Estimates for ideal, clean interfaces

Crystal & Functional & Remark & Work of separation W$_{sep}$ [J/m2] \\
\hline
orthorhombic IrGe(001)/orthorhombic Ag$_{2}$SO$_{4}$(111) junction & ML-r2SCAN+rVV10 & this method failed a lab check: work of separation & 1.43 \\